Estimates for ideal, clean interfaces

Formula & Method & Remark & Result \\
\hline
Immm V3B4(001) on P63/mmc Ti3SiC2(0001) & surrogate r2SCAN+rVV10 & - & ideal work of separation (W$_{sep}$) 4.8 J m-2 \\
P-3m1 Ti2O(0001) on I4/m Ga2Te5(121) & surrogate r2SCAN+rVV10 & this method failed a lab check: work of separation & ideal work of separation (W$_{sep}$) 3.2 J m-2 \\
MgCu2-type ZrW$_{2}$(100)/hexagonal PtSb(10$\bar{1}$0) interface & surrogate r2SCAN+rVV10 & - & ideal work of separation (W$_{sep}$) 3.5 J m-2 \\
I4/mcm CuAl2(101) on R-3 Pd20Te7(01-12) & surrogate r2SCAN+rVV10 & - & ideal work of separation (W$_{sep}$) 2.9 J m-2 \\
Fm-3m ZrC(100) on Pm-3m NdHg(111) & surrogate r2SCAN+rVV10 & - & ideal work of separation (W$_{sep}$) 1.7 J m-2 \\
cubic AgBr(100)/B1 LiF(100) interface & surrogate r2SCAN+rVV10 & - & ideal work of separation (W$_{sep}$) 0.3 J m-2 \\
CsCl-type ErMg(110)/cubic MgAg(110) interface & surrogate r2SCAN+rVV10 & - & ideal work of separation (W$_{sep}$) 2 J m-2 \\
Pm-3m ZrRu(100) on P4/mmm TaRu(111) & surrogate r2SCAN+rVV10 & - & ideal work of separation (W$_{sep}$) 5.5 J m-2 \\
hexagonal Nb$_{2}$AlC(10$\bar{1}$0)/simple cubic Po(100) interface & surrogate r2SCAN+rVV10 & - & ideal work of separation (W$_{sep}$) 1.6 J m-2 \\
L12 VRh$_{3}$(111)/hexagonal Re(0001) interface & surrogate r2SCAN+rVV10 & - & ideal work of separation (W$_{sep}$) 6.1 J m-2 \\
orthorhombic Ag$_{3}$PS$_{4}$(100)/cubic ScAuSn(110) interface & surrogate r2SCAN+rVV10 & - & ideal work of separation (W$_{sep}$) 1.5 J m-2 \\
cubic Sc$_{4}$C$_{3}$(100)/SiO$_{2}$(001) (I$\bar{4}$2d) interface & surrogate r2SCAN+rVV10 & - & ideal work of separation (W$_{sep}$) 3.2 J m-2 \\
MgCu2-type YNi$_{2}$(111)/α-GaF$_{3}$(0001) interface & surrogate r2SCAN+rVV10 & this method failed a lab check: work of separation & ideal work of separation (W$_{sep}$) 4.1 J m-2 \\
hexagonal LaGa$_{2}$(0001)/A15 W(111) interface & surrogate r2SCAN+rVV10 & - & ideal work of separation (W$_{sep}$) 4.7 J m-2 \\
cubic SiGe(110)/chalcopyrite AgAlTe$_{2}$(101) interface & surrogate r2SCAN+rVV10 & - & ideal work of separation (W$_{sep}$) 1.1 J m-2 \\
cubic BaZrO$_{3}$(100)/tetragonal InGaP$_{2}$(100) [zincblende (110)] interface & surrogate r2SCAN+rVV10 & - & ideal work of separation (W$_{sep}$) 0.8 J m-2 \\
W(110) on VB(101) (CrB structure) & surrogate r2SCAN+rVV10 & this method has passed no lab check, and failed one on pairs that react & separation work 5 J m-2 \\
B2 HoHg(110)/t-HfO$_{2}$(100) interface & surrogate r2SCAN+rVV10 & this method failed a lab check: work of separation & ideal work of separation (W$_{sep}$) 2.4 J m-2 \\
Pnma Pd3B(001) on P63/mmc Ti2GaN(10-10) & surrogate r2SCAN+rVV10 & - & ideal work of separation (W$_{sep}$) 2.4 J m-2 \\
rhombohedral Ti$_{2}$O$_{3}$(11$\bar{2}$0)/hexagonal Hf$_{2}$S(0001) interface & surrogate r2SCAN+rVV10 & - & ideal work of separation (W$_{sep}$) 2.9 J m-2 \\
I4/mmm MoSi2(001) on Fm-3m Cs2TeCl6(100) & surrogate r2SCAN+rVV10 & this method failed a lab check: work of separation & ideal work of separation (W$_{sep}$) 0.4 J m-2 \\
Tl(0001) on MoB(112) (α-MoB structure) & surrogate r2SCAN+rVV10 & this method has passed no lab check, and failed one on pairs that react & separation work 1.6 J m-2 \\
Fd-3m YRh2(111) on R-3c Ti2O3(0001) & surrogate r2SCAN+rVV10 & - & ideal work of separation (W$_{sep}$) 3.3 J m-2 \\
tetragonal Cr$_{5}$B$_{3}$(101)/tetragonal Cu$_{2}$ZnGeSe$_{4}$(001) interface & surrogate r2SCAN+rVV10 & this method failed a lab check: work of separation & ideal work of separation (W$_{sep}$) 2.7 J m-2 \\
tetragonal Mo$_{2}$N(100)/hexagonal ZnS(0001)B interface & surrogate r2SCAN+rVV10 & this method failed a lab check: work of separation & ideal work of separation (W$_{sep}$) 1.3 J m-2 \\
cubic Co$_{2}$MnGa(100)/trigonal MgBe$_{2}$N$_{2}$(10$\bar{1}$1) interface & surrogate r2SCAN+rVV10 & this method failed a lab check: work of separation & ideal work of separation (W$_{sep}$) 1.8 J m-2 \\
tetragonal TaO$_{2}$(110)/cubic Si(111) interface & surrogate r2SCAN+rVV10 & this method failed a lab check: work of separation & ideal work of separation (W$_{sep}$) 2.1 J m-2 \\
P-3m1 Ti2O(01-11) on P6/mmm ScB2(10-11) & surrogate r2SCAN+rVV10 & - & ideal work of separation (W$_{sep}$) 2.9 J m-2 \\
P21/c Ca3WO6(001) on Ibam SiSe2(110) & surrogate r2SCAN+rVV10 & - & ideal work of separation (W$_{sep}$) 0.4 J m-2 \\
monoclinic TiS$_{3}$(001)/cubic Rb$_{2}$O(111) interface & surrogate r2SCAN+rVV10 & - & ideal work of separation (W$_{sep}$) 0.4 J m-2 \\
P213 CoSi(100) on P6/mmm YGa2(10-11) & surrogate r2SCAN+rVV10 & - & ideal work of separation (W$_{sep}$) 2.4 J m-2 \\
P213 CoSi(111) on R-3m Tl2O(0001) & surrogate r2SCAN+rVV10 & this method failed a lab check: work of separation & ideal work of separation (W$_{sep}$) 1.5 J m-2 \\